Calculated results with some random noise added

Within approximate HSE06, a nearest-neighbor pair of W at a Mo site and a C atom occupying a S site in 2H-MoS2 (space group P63/mmc) is found to have a binding energy associated with C_S(0) + W_Mo(0) → C_S–W_Mo(0) of 0.26 eV. Ta on the Hf sublattice as a nearest neighbour of a single Si atom replacing Hf in polar orthorhombic HfO2 was studied in approximate HSE06, where its +1/-1 thermodynamic level below the CBM equals 1.31 eV. A nearest-neighbor pair of a Cu interstitial and Ga on the Al site in α-Al2O3 was studied in approximate HSE06, where its binding energy with pair and constituents neutral equals 1.35 eV. Sr at a site normally held by Zr next to one Nb atom in place of a host Zr atom in monoclinic ZrO2 (space group P21/c) was studied in approximate HSE06, where its binding energy associated with Nb_Zr(-1) + Sr_Zr(-2) → Nb_Zr–Sr_Zr(-3) equals -0.5 eV. The N monovacancy in the first coordination shell of the Be_Al substitutional defect in wurtzite AlN was studied in approximate HSE06, where its charge transition level (+2/+1) below the conduction band minimum equals 3.87 eV. Within approximate r2SCAN, Ru_Ta–V_Ta pair in bcc Ta is found to have a rate-limiting migration barrier (in all three dimensions) of 2.46 eV. Within approximate HSE06, Al on the Zn sublattice adjacent to the Li-on-Zn substitution in wurtzite ZnO (remark: a level of Li_Zn(0) may be missing; Li_Zn probably holds its hole too weakly here) is found to have a binding energy with pair and constituents neutral of 3.3 eV. Within approximate HSE06, a complex of interstitial C and the Ga_Si substitutional defect at nearest-neighbour separation in silicon (remark: the host may rearrange around Ga_Si–C_i(+1)) is found to have a +1/0 level relative to the VBM of 0.91 eV. Vacancy-mediated Ti_La (V_La partner) in the -2 charge state in La2O3 (hexagonal) was studied in approximate r2SCAN, where its kinetic barrier to long-range diffusion (within the (0 0 1) plane) equals 1.81 eV. The Be_Ga-Mg_Ga pair in wurtzite GaN (space group P63mc) was studied in approximate HSE06, where its binding energy (positive if they attract) (Be_Ga(-1) + Mg_Ga(-1) → Be_Ga–Mg_Ga(-2)) equals 0 eV. Within approximate HSE06, C on Ge's site next to C on Ge's site in alpha-Ge is found to have a transition level above valence band (-2/-3) of 1 eV. Within approximate HSE06, arsenic substituting for gallium paired with interstitial hydrogen in zinc-blende GaAs is found to have a binding energy (positive if they attract) (As_Ga(0) + H_i(+1) → As_Ga–H_i(+1)) of 1.64 eV. The nearest-neighbour configuration of one Al atom in place of a host Ga atom and an empty In lattice site in crystalline InGaZnO4, with Ga and Zn ordered in rows was studied in approximate HSE06 (remark: Al_Ga–v_In(-2) can rearrange into a lower defect; Al_Ga–v_In can rearrange into a lower defect), where its ε(-2/-3) referenced to the valence band edge equals 0.77 eV. A vacancy on the carbon sublattice next to vanadium on the silicon site in 4H-silicon carbide (space group P6₃mc) was studied in approximate HSE06, where its binding energy (positive if they attract) (vanadium_Si(0) + v_C(+1) → vanadium_Si–v_C(+1)) equals 2.24 eV. Mo substituting Ir and migrating via a Ir vacancy in fcc Ir was studied in approximate r2SCAN, where its energy barrier for diffusion (excluding formation) (in all three dimensions) equals 2.68 eV. Nb replacing a Ti atom paired with a H interstitial in rutile TiO2 (space group P42/mnm) was studied in approximate HSE06 (remark: sensitive to the host's soft mode), where its ε(+2/0) measured down from the conduction band edge equals 1.08 eV.